A fitted model's guesses for real and hypothetical materials (not simulated directly):

Formula	Space group	Theory	Hole mass [m_e]
triclinic C13H16FN5Th2S2	P-1	ML-r²SCAN+rVV10	6.3
Li2CaZnTe2F14	C2	ML-DFT-r2SCAN	8.8
orthorhombic Ca2HfZn2IrO8	Pccm	ML-DFT-r2SCAN	3.4
monoclinic Ba(IO3)2·H2O	C2/c	ML-DFT-r2SCAN	4.8
monoclinic Ag2AlCoO4	P2/m	ML-r²SCAN+U	1.84
monoclinic AuRuBr6	C2/m	ML-r²SCAN+rVV10	2.22
MgO10N2H8Br2	Cmmm	ML-r²SCAN+rVV10	7.0
monoclinic Na2Si2O5	P2_1	ML-DFT-r2SCAN	12.1
Mo5S16	P1	ML-r²SCAN+rVV10	3.5
Li3Ca8CoPN9	P21	ML-DFT-r2SCAN	5.5
orthorhombic BiTaO4	Pbcn	ML-DFT-r2SCAN	1.29
Sr2Fe2(PO4)3I2	P-1	ML-r²SCAN+U	4.1
rhombohedral RaSr7Co8F32	R-3m	ML-r²SCAN+U	41
rhombohedral LiGdSeS	R3m	ML-r²SCAN+rVV10	0.99
triclinic Sr2Zn(SeO3)3	P-1	ML-r²SCAN+U	7.8
monoclinic NaAuSe2	P2_1/c	ML-DFT-r2SCAN	1.28
monoclinic Tc4ZnO9	P2/c	ML-DFT-r2SCAN	6.2
Rb3NaBi4S16	P-1	ML-r²SCAN+rVV10	2.51
monoclinic Na2AlZnH8N5	P2_1/m	ML-DFT-r2SCAN	3.5
monoclinic CsNb(PSe4)2	C2/m	ML-DFT-r2SCAN	1.41
LaRh3O6	Cmcm	ML-DFT-r2SCAN	3.8
triclinic Cs4Rb8CdPH11	P-1	ML-DFT-r2SCAN	4.0
C6H4N10S2Zn	C2/c	ML-r²SCAN+rVV10	9.1
monoclinic AgV2O6	C2/c	ML-DFT-r2SCAN	4.0
Ca3ZrCO7	P21/c	ML-DFT-r2SCAN	6.4
orthorhombic RbPb2V2F11	Imm2	ML-r²SCAN+U	16.9
H12C3N12O2	Ibam	ML-DFT-r2SCAN	9.9
monoclinic CuNbO4	P2_1/c	ML-DFT-r2SCAN	2.07
rhombohedral Ni2SWO6	R-3m	ML-r²SCAN+U	3.13
monoclinic Rb2Pb2USe6	C2/m	ML-r²SCAN+rVV10	1.22
monoclinic CsNdP4O12	P2_1/c	ML-DFT-r2SCAN	24.7
tetragonal Fr2PdF4	P4/mmm	ML-DFT-r2SCAN	7.0